| formula | space group | method | predicted E_gap [eV] |
|---|---|---|---|
| MgNi2As2 | I4/mmm, no. 139 | ML-HSE06 with spin-orbit coupling | 0.00 |
| Ba2NaLiSc2Cl12 | P-31c, no. 163 | ML-HSE06 | 5.55 |
| Np2MnTe2Se | Fmmm | ML-HSE06+D3 | 0.61 |
| Ga3Si2As5Pt4Rh6 | Pmmm, no. 47 | ML-HSE06 | 0.00 |
| Li2SnSiS4 | I-42m, no. 121 | ML-HSE06 | 2.47 |
| ThReB4 | Cmmm, no. 65 | ML-HSE06 | 0.00 |
| Rb2SnO2S | P1 | ML-HSE06 | 3.65 |
| CuZn2SbO6 | C2/c, no. 15 | ML-HSE06 | 2.32 |
| LaYMo2N6 | P2_1/c, no. 14 | ML-HSE06 | 2.57 |
| Ag7CuAl8Se8S8 | P1, no. 1 | ML-DD-r²SCANH with spin-orbit coupling | 2.96 |
| Sn2Se3 (tin sesquiselenide) | Pnma, no. 62 | ML-HSE06+D3 | 0.68 |
| Pb(SeH)Cl | C2/m | ML-HSE06 | 2.57 |
| LiSr8Mn15N16 | Cm, no. 8 | ML-HSE06 | 0.82 |
| KLi2Bi4S12 | P-42m, no. 111 | ML-HSE06 | 0.00 |
| YAuSe2 | C2/m | ML-HSE06 | 1.89 |
| B24Cl18Cu2Br2N4O3 | C2 | ML-HSE06 | 2.93 |
| Al2MnO5 | P212121 | ML-HSE06 | 3.60 |
| La2CdO4 | Cmce | ML-GW (G0W0@HSE06) | 4.04 |
| Ca2NCl (calcium nitride chloride) | R-3m, no. 166 | ML-HSE06 | 3.42 |
| Y11ScZn3S9 | P-1, no. 2 | ML-HSE06 | 0.00 |
| TlSbWO6 | Ima2, no. 46 | ML-HSE06 | 4.31 |
| LiBaInF6 | P-31c, no. 163 | ML-HSE06 | 7.82 |
| KCuHgZnI6 | C2, no. 5 | ML-DD-r²SCANH with spin-orbit coupling | 2.90 |
| Ti3Te2S4 | P3m1, no. 156 | ML-HSE06 | 0.00 |
| CsAcCdTe3 | Cmcm, no. 63 | ML-DD-r²SCANH with spin-orbit coupling | 2.76 |
| Au2SnMoS6 | P2_1/m, no. 11 | ML-HSE06 | 0.46 |
| Ba5LaW10O35 | P-42m, no. 111 | ML-HSE06 | 0.20 |
| RbBa7Nb4O18 | C2/c, no. 15 | ML-GW (G0W0@r²SCAN) | 3.11 |
| Y2ZrGeSe6 | R-3m | ML-HSE06 | 1.20 |
| Cs2Fe(SO4)F3 | Amm2 | ML-HSE06 | 4.19 |
| GeSb4Te6Se | P-3m1, no. 164 | ML-HSE06 | 0.35 |
| Sc2Sn11Te14Se | Pc, no. 7 | ML-HSE06 | 0.54 |